Estimates, from a fitted model

For each compound: ML-estimated compression modulus [GPa]; ML-estimated enthalpy of formation [eV/atom]; ML-estimated Debye characteristic temperature [K]; ML-estimated volume per atom [Å³ per atom]
GdYAl2O6, 190, -3.7, 630, 10.5
Co4SiC4, 220, 0.03, 590, 9.2
Sc0.5Zr0.3F3.7, 36, -3.5, 370, 14.2
Ag10Mg3Ca4, 54, -0.23, 210, 22
Ni5Mg, 150, -0.12, 430, 12.2
CsO12P3Te2, 38, -2.0, 300, 14.9
SnAgGd, 69, -0.59, 250, 24
Ti6BaC6, 180, -0.80, 690, 12.3
VTbSi2O8, 150, -3.1, 550, 12.0
Co2ZnSe3, 57, -0.48, 250, 19.4
Nb0.27Mo0.73, 240, -0.10, 420, 16.1
Rh2Bi2S7, 66, -0.42, 260, 20
SnNd6S10, 75, -2.1, 280, 23
trigonal BaSc2Ge2 (P-3m1), 54, -0.8, 300, 26
orthorhombic FeSmS3 (Pnma), 80, -1.5, 310, 19.4
Zr0.98C0.02, 90, -0.11, 280, 23
CeNd6STe8, 57, -1.8, 200, 31
Mn2DyP3O11, 90, -2.8, 490, 12.1
Cr8Rb2Se13, 54, -0.8, 250, 22
Au0.11Pd0.89Te2, 62, -0.28, 210, 24
CoRh2, 240, 0.02, 450, 13.0
TlN3O4, 20, -0.18, 180, 14.6
Zr3AlO (Cmcm), 140, -1.4, 380, 17.2
Eu3Al2In2Sb4As3, 47, -0.76, 210, 28
CCo2O7, 24, -0.9, 310, 13.5
Sc1.94Fe0.06O3, 190, -3.9, 670, 11.9
Co2Al, 170, -0.32, 470, 11.7
Ni4As5.35Sn6.65, 90, -0.23, 270, 19.6
Eu0.99Sm0.01O, 110, -3.2, 340, 17.0
PdCaO3, 160, -1.7, 490, 11.2
ZnY2H2SO8, 100, -2.5, 460, 11.0
Nd0.4Ho1.6S3, 80, -2.4, 280, 23